A fitted model's guesses (not first-principles results)

| Crystal | Space group | Case | Functional | Remark | Result |
|---|---|---|---|---|---|
| HfMg2O4 | C2/m, no. 12 | bismuth interstitial | an ML model of the study of a defect (r2SCAN, against HSE06's band edges) | further charges may be stable | ΔH_f of the defect at E_F = E_VBM + E_g/2 in its most favorable growth limit 2.56 eV |
| TaHSeS | R3m, no. 160 | tantalum vacancy defect, at the defect's most favorable μ limit | ML-r2SCAN+rVV10 with HSE06 band edges | further charges may be stable | formation energy for E_F in the middle of the band gap 4.18 eV |
| NbLiO3 | R3c, no. 161 | chlorine-for-oxygen substitution, at the defect's most favorable μ limit | ML-r2SCAN with HSE06 band edges | further charges may be stable | formation energy for E_F in the middle of the band gap 0.70 eV |
| BeGeAsP | P-3, no. 147 | hydrogen interstitial | an ML model of the study of a defect (r2SCAN+rVV10, against HSE06's band edges) | further charges may be stable | ΔH_f of the defect at E_F = E_VBM + E_g/2 in its most favorable growth limit 1.91 eV |
| Sc2Ge2O7 | P21/m, no. 11 | tin-for-germanium substitution, at the defect's most favorable μ limit | ML-r2SCAN with HSE06 band edges | further charges may be stable | formation energy for E_F in the middle of the band gap 1.14 eV |
| Bi2SiO5 | Cmc21 | Bi vacancy, in the growth that favours it most | ML-r2SCAN with HSE06 band edges | further charges may be stable | formation energy for E_F in the middle of the band gap 2.51 eV |
| ordered Zn0.25Cd0.75S | P-43m, no. 215 | sulfur on the zinc site, at the defect's most favorable μ limit | ML-r2SCAN+rVV10 with HSE06 band edges | further charges may be stable | formation energy for E_F in the middle of the band gap 2.21 eV |
| NbFeBa2O6 | Fm-3m, no. 225 | phosphorus-for-oxygen substitution, at the defect's most favorable μ limit | ML-r2SCAN with HSE06 band edges | further charges may be stable | formation energy for E_F in the middle of the band gap 3.56 eV |
| CoIn7O12 | C2/c, no. 15 | interstitial cobalt, at the defect's most favorable μ limit | ML-r2SCAN with HSE06 band edges | further charges may be stable | formation energy for E_F in the middle of the band gap 0.31 eV |
| SiO2 | Pbcn, no. 60 | boron-for-silicon substitution, at the defect's most favorable μ limit | ML-r2SCAN with HSE06 band edges | further charges may be stable | formation energy for E_F in the middle of the band gap 1.34 eV |
| Ba2Al3CrSe8 | P21 | H on Se's site, in the growth that favours it most | ML-r2SCAN+rVV10 with HSE06 band edges | further charges may be stable | formation energy for E_F in the middle of the band gap 1.65 eV |
| Y2AgAsSe2 | I-4m2, no. 119 | silver on the yttrium site, at the defect's most favorable μ limit | ML-r2SCAN+rVV10 with HSE06 band edges | further charges may be stable | formation energy for E_F in the middle of the band gap 1.24 eV |
| Sr2Ti3O8 | C2/m | F on O's site, in the growth that favours it most | ML-r2SCAN with HSE06 band edges | further charges may be stable | formation energy for E_F in the middle of the band gap -1.34 eV |
| Ba3Y2O6 | I4/mmm | La on Ba's site, in the growth that favours it most | ML-r2SCAN with HSE06 band edges | further charges may be stable | formation energy for E_F in the middle of the band gap -1.56 eV |
| TlTbTe3 | Pnma | Te vacancy, in the growth that favours it most | ML-r2SCAN+rVV10 with HSE06 band edges | further charges may be stable | formation energy for E_F in the middle of the band gap 1.19 eV |
| Zr2ON2 | C2/m | Mn on Zr's site | an ML model of the study of a defect (r2SCAN, against HSE06's band edges) | further charges may be stable | ΔH_f of the defect at E_F = E_VBM + E_g/2 in its most favorable growth limit 2.02 eV |
| PtZn3O5 | Pca21, no. 29 | platinum vacancy defect, at the defect's most favorable μ limit | ML-r2SCAN with HSE06 band edges | further charges may be stable | formation energy for E_F in the middle of the band gap 4.06 eV |
| Ba3GeO5 | C2/m, no. 12 | germanium vacancy defect, at the defect's most favorable μ limit | ML-r2SCAN with HSE06 band edges | further charges may be stable | formation energy for E_F in the middle of the band gap 1.35 eV |
| CuGeAsS | R3m, no. 160 | copper vacancy defect, at the defect's most favorable μ limit | ML-r2SCAN with HSE06 band edges | further charges may be stable | formation energy for E_F in the middle of the band gap 0.51 eV |
| MgY2SiO6 | P21/c, no. 14 | copper interstitial | an ML model of the study of a defect (r2SCAN, against HSE06's band edges) | further charges may be stable | ΔH_f of the defect at E_F = E_VBM + E_g/2 in its most favorable growth limit 5.68 eV |
| CuBSeS | Cc, no. 9 | nitrogen-for-sulfur substitution, at the defect's most favorable μ limit | ML-r2SCAN with HSE06 band edges | further charges may be stable | formation energy for E_F in the middle of the band gap 2.09 eV |
| Li6GeO4Br2 | F-43m, no. 216 | phosphorus-for-germanium substitution | an ML model of the study of a defect (r2SCAN, against HSE06's band edges, with one trapped carrier's self-interaction removed) | further charges may be stable | ΔH_f of the defect at E_F = E_VBM + E_g/2 in its most favorable growth limit -0.23 eV |
| Ti3GeO8 | C222 | Sc on Ge's site | an ML model of the study of a defect (r2SCAN, against HSE06's band edges) | further charges may be stable | ΔH_f of the defect at E_F = E_VBM + E_g/2 in its most favorable growth limit 0.78 eV |
| Ba2GaWO6 | R-3m | In on Ga's site, in the growth that favours it most | ML-r2SCAN with HSE06 band edges | further charges may be stable | formation energy for E_F in the middle of the band gap 0.10 eV |